{"formula": "Tl(0001) on YOF(0001) (rhombohedral oxyfluoride structure)", "xc": "ML-r2SCAN+rVV10", "remark": "this method failed a lab check", "work of separation [J m-2]": 0.3}
{"formula": "SrHf0.25Ti0.75O3/Ba0.5Pb0.5TiO3 on SrSnO3(001)", "xc": "an ML model of a dielectric-dependent hybrid + spin-orbit coupling", "remark": "this method failed a lab check", "hole barrier from the first layer into the second layer [eV]": -0.7}
{"formula": "ML WSi2N4/IrTe2", "xc": "ML-r2SCAN+rVV10 with HSE06 band edges", "remark": "this method failed a lab check", "n-type Schottky barrier [eV]": 2.0}
{"formula": "NdAlO3(11-20) (R-3c) deposited on RbErS2(10-14) (R-3m)", "xc": "ML-r2SCAN+rVV10", "remark": "this method failed a lab check", "work of separation [J m-2]": 0.8}
{"formula": "(001)-oriented LaTiPO surface", "sg": "P4/nmm", "xc": "ML-DFT (r2SCAN)", "specific surface energy [J m-2]": 1.1}
{"formula": "Tl2MoO6", "sg": "I41/acd", "xc": "ML-r2SCAN and HSE06", "static dielectric constant ε_0": 25}
{"formula": "melt-quenched amorphous HfO1.69N0.21", "xc": "ML-DFT (r2SCAN)", "remark": "a learned potential made the glass", "ε_s": 21}
{"formula": "CaAgSb", "sg": "P21", "xc": "ML-r2SCAN+rVV10", "modulus of elasticity in shear [GPa]": 28}